# Predictions of a model fitted to DFT for known or invented materials

When amorphous Si–Sr–Al–O–N (17.5 at.% Si, 13.9 at.% Sr, 9.4 at.% Al, 51.5 at.% O and 7.7 at.% N) is calculated with ML-r2SCAN meta-GGA (remark: a learned potential made the glass), the estimated E$_{g}$ (with band tails) is 3.50 eV.
When amorphous GeSiAsTe (atomic ratio Ge:Si:As:Te = 6:6:43:45) is calculated with ML-r2SCAN+D3 (remark: a learned potential made the glass), the estimated band gap excluding tail states is 1.11 eV.
When amorphous Ge29Ga13Sn14Te44 is calculated with ML-HSE06 hybrid DFT (remark: a learned potential made the glass), the estimated band gap excluding tail states is 1.39 eV.
When amorphous GeAsS (atomic ratio Ge:As:S = 45:29:26) is calculated with ML-HSE06 hybrid DFT (remark: a learned potential made the glass), the estimated band gap excluding tail states is 1.64 eV.
When amorphous Si55Te45 is calculated with ML-HSE06 hybrid DFT (remark: a learned potential made the glass), the estimated band gap excluding tail states is 1.69 eV.
When amorphous Si$_{27.2}$Ti$_{3.8}$Mg$_{3.4}$O$_{65.5}$ is calculated with ML-r2SCAN meta-GGA (remark: a learned potential made the glass), the estimated E$_{g}$ (with band tails) is 3.22 eV.
We ran ML-r2SCAN+D3 on amorphous GeAsTe (atomic ratio Ge:As:Te = 12:22:66) (remark: a learned potential made the glass) and found that its estimated band gap excluding tail states is 0.99 eV.
We ran ML-HSE06 hybrid DFT on amorphous SiAsSe (atomic ratio Si:As:Se = 25:42:33) (remark: a learned potential made the glass) and found that its estimated band gap excluding tail states is 2.18 eV.
When amorphous Ti50S50 oxynitride with 33% N is calculated with ML-r2SCAN meta-GGA (remark: a learned potential made the glass), the estimated E$_{g}$ (with band tails) is 1.73 eV.
We ran ML-r2SCAN meta-GGA on amorphous Si97Sr3 oxynitride with 37% N (remark: a learned potential made the glass) and found that its estimated E$_{g}$ (with band tails) is 3.51 eV.
We ran ML-r2SCAN meta-GGA on amorphous As oxide (remark: a learned potential made the glass) and found that its estimated E$_{g}$ (with band tails) is 3.18 eV.
We ran ML-HSE06 hybrid DFT on amorphous Ta$_{18.9}$Y$_{7.9}$Si$_{4.7}$O$_{68.5}$ (remark: a learned potential made the glass) and found that its estimated E$_{g}$ (with band tails) is 4.86 eV.
When amorphous Ga$_{22.4}$Ta$_{12.6}$O$_{65}$ is calculated with ML-r2SCAN meta-GGA (remark: a learned potential made the glass), the estimated E$_{g}$ (with band tails) is 3.69 eV.
We ran ML-HSE06 hybrid DFT on amorphous GeSiS (atomic ratio Ge:Si:S = 29:22:49) (remark: a learned potential made the glass) and found that its estimated band gap excluding tail states is 2.31 eV.
When amorphous Si–Ta–O–N (25.5 at.% Si, 8.1 at.% Ta, 57.2 at.% O and 9.3 at.% N) is calculated with ML-r2SCAN meta-GGA (remark: a learned potential made the glass), the estimated E$_{g}$ (with band tails) is 2.80 eV.
We ran ML-HSE06 hybrid DFT on amorphous Si$_{25.5}$Al$_{6.1}$Ta$_{2.4}$O$_{66}$ (remark: a learned potential made the glass) and found that its estimated E$_{g}$ (with band tails) is 5.42 eV.
We ran ML-r2SCAN meta-GGA on amorphous La$_{24.5}$Si$_{11.3}$Y$_{1.9}$O$_{62.3}$ (remark: a learned potential made the glass) and found that its estimated E$_{g}$ (with band tails) is 4.28 eV.
When amorphous SiSbSeS (atomic ratio Si:Sb:Se:S = 34:30:20:16) is calculated with ML-HSE06 hybrid DFT (remark: a learned potential made the glass), the estimated band gap excluding tail states is 1.77 eV.
When amorphous Si92La8 oxynitride with 15% N is calculated with ML-HSE06 hybrid DFT (remark: a learned potential made the glass), the estimated E$_{g}$ (with band tails) is 4.81 eV.
We ran ML-HSE06 hybrid DFT on amorphous Ta$_{14.3}$Al$_{9.4}$Si$_{8.8}$O$_{67.5}$ (remark: a learned potential made the glass) and found that its estimated E$_{g}$ (with band tails) is 4.86 eV.
We ran ML-HSE06 hybrid DFT on amorphous GaAsTeSe (atomic ratio Ga:As:Te:Se = 11:64:8:17) (remark: a learned potential made the glass) and found that its estimated band gap excluding tail states is 1.68 eV.
When amorphous Ti39Si35Sr26 oxide is calculated with ML-r2SCAN meta-GGA (remark: a learned potential made the glass), the estimated E$_{g}$ (with band tails) is 3.31 eV.
We ran ML-r2SCAN+D3 on amorphous GaSiS (atomic ratio Ga:Si:S = 20:38:42) (remark: a learned potential made the glass) and found that its estimated band gap excluding tail states is 1.82 eV.
We ran ML-HSE06 hybrid DFT on amorphous SiAsSbTeSe (atomic ratio Si:As:Sb:Te:Se = 16:17:19:40:8) (remark: a learned potential made the glass) and found that its estimated band gap excluding tail states is 1.57 eV.
When amorphous Ge24As5Te36Se35 is calculated with ML-r2SCAN+D3 (remark: a learned potential made the glass), the estimated band gap excluding tail states is 1.22 eV.
When amorphous Se73Y27 oxide is calculated with ML-r2SCAN meta-GGA (remark: a learned potential made the glass), the estimated E$_{g}$ (with band tails) is 3.34 eV.
We ran ML-HSE06 hybrid DFT on amorphous Si66Al24Sc10 oxide (remark: a learned potential made the glass) and found that its estimated E$_{g}$ (with band tails) is 5.73 eV.
When amorphous Al$_{21.2}$Mg$_{9.6}$Si$_{9.2}$O$_{59.9}$ is calculated with ML-HSE06 hybrid DFT (remark: a learned potential made the glass), the estimated E$_{g}$ (with band tails) is 5.20 eV.
We ran ML-r2SCAN meta-GGA on amorphous As56Al44 oxide (remark: a learned potential made the glass) and found that its estimated E$_{g}$ (with band tails) is 3.56 eV.
When amorphous La57As29Y14 oxynitride with 40% N is calculated with ML-HSE06 hybrid DFT (remark: a learned potential made the glass), the estimated E$_{g}$ (with band tails) is 3.41 eV.
When amorphous La63Si29Ti8 oxide is calculated with ML-r2SCAN meta-GGA (remark: a learned potential made the glass), the estimated E$_{g}$ (with band tails) is 3.92 eV.
When amorphous Al$_{21.3}$Si$_{10.5}$Ta$_{4.3}$O$_{63.8}$ is calculated with ML-HSE06 hybrid DFT (remark: a learned potential made the glass), the estimated E$_{g}$ (with band tails) is 5.21 eV.